β-AlGaO3/β-In0.25Ga1.75O3 heterojunction on a (001) β-Al0.75Ga1.25O3 substrate | an ML model of a dielectric-dependent hybrid + spin-orbit coupling (remark: this method failed a lab check) | valence band offset Ev(β-AlGaO3) − Ev(β-In0.25Ga1.75O3): -0.18 eV
PbTiO3/BiGa0.25Sc0.75O3 on K0.5Ag0.5TaO3(001) | an ML model of a dielectric-dependent hybrid + spin-orbit coupling (remark: this method failed a lab check) | valence band offset Ev(PbTiO3) − Ev(BiGa0.25Sc0.75O3): 0.15 eV
SrSn0.25Ti0.75O3/YGa0.75Lu0.25O3 heterojunction on a (001) KTaO3 substrate | an ML model of a dielectric-dependent hybrid + spin-orbit coupling (remark: this method failed a lab check) | valence band offset Ev(SrSn0.25Ti0.75O3) − Ev(YGa0.75Lu0.25O3): -0.03 eV
PbSnO3/Sr0.5Pb0.5Hf0.25Ti0.75O3 heterojunction on a (001) CaSn0.25Ti0.75O3 substrate | an ML model of a dielectric-dependent hybrid + spin-orbit coupling (remark: this method failed a lab check) | valence band offset Ev(PbSnO3) − Ev(Sr0.5Pb0.5Hf0.25Ti0.75O3): -0.52 eV
SrTiO3/Y0.5Bi0.5ScO3 heterojunction on a (001) CaZr0.5Ti0.5O3 substrate | an ML model of a dielectric-dependent hybrid + spin-orbit coupling (remark: this method failed a lab check) | valence band offset Ev(SrTiO3) − Ev(Y0.5Bi0.5ScO3): -0.78 eV
KNbO3/Na0.5Ag0.5Nb0.25Sb0.75O3 heterojunction on a (001) LaScO3 substrate | an ML model of a dielectric-dependent hybrid + spin-orbit coupling (remark: this method failed a lab check) | valence band offset Ev(KNbO3) − Ev(Na0.5Ag0.5Nb0.25Sb0.75O3): -0.13 eV
β-Al0.75Ga1.25O3/β-Al1.5In0.5O3 heterojunction on a (010) β-Al0.25Ga1.75O3 substrate | an ML model of a dielectric-dependent hybrid + spin-orbit coupling (remark: this method failed a lab check) | valence band offset Ev(β-Al0.75Ga1.25O3) − Ev(β-Al1.5In0.5O3): 0.26 eV
β-Al0.25In0.25Ga1.5O3/β-Al1.5Ga0.5O3 heterojunction on a (−201) β-Al0.5In0.25Ga1.25O3 substrate | an ML model of a dielectric-dependent hybrid + spin-orbit coupling (remark: this method failed a lab check) | valence band offset Ev(β-Al0.25In0.25Ga1.5O3) − Ev(β-Al1.5Ga0.5O3): 0.46 eV